Estimated by a model fitted to DFT

formula  theory  remark  work of separation W_sep [J/m^2]
P42/mnm IrO2(100) on P-3m1 SrMg2N2(0001)  surrogate r²SCAN+rVV10  this method failed a lab check: work of separation  2.06
AlInAs₂ (112) (P-4m2) [zincblende (110)]/CuInSe₂ (110) (I-42d)  surrogate r²SCAN+rVV10  -  1.34
Zr (10-10) (P6₃/mmc)/ScPO₄ (110) (I4₁/amd)  surrogate r²SCAN+rVV10  this method failed a lab check: work of separation  1.42
YIr₂ (110) (Fd-3m)/HfW₂ (110) (Fd-3m)  surrogate r²SCAN+rVV10  -  6.24
PdS₂ (001) (Pbca)/PrAlO₃ (01-12) (R-3c)  surrogate r²SCAN+rVV10  -  0.88
FeAl₆ (001) (Cmcm)/Ca₂AsI (0001) (R-3m)  surrogate r²SCAN+rVV10  this method failed a lab check: work of separation  0.29
NbPd₃ (001) (I4/mmm)/AuSn (0001) (P6₃/mmc)  surrogate r²SCAN+rVV10  -  2.96
Fd-3m Ti2C(111) on Pnma BaI2(001)  surrogate r²SCAN+rVV10  this method failed a lab check: work of separation  1.12
MoSi₂ (001) (I4/mmm)/ScAlN₂ (010) (Pmc2₁) [wurtzite (10-10)]  surrogate r²SCAN+rVV10  this method failed a lab check: work of separation  2.47
PdS₂ (001) (Pbca)/InS (100) (Pnnm)  surrogate r²SCAN+rVV10  -  0.2
CuInSe₂ (110) (I-42d)/MgGeAs₂ (110) (I-42d)  surrogate r²SCAN+rVV10  -  1.26
Ag₂F (10-10) (P-3m1)/YCuO₂ (10-10) (P6₃/mmc)  surrogate r²SCAN+rVV10  this method failed a lab check: work of separation  1.17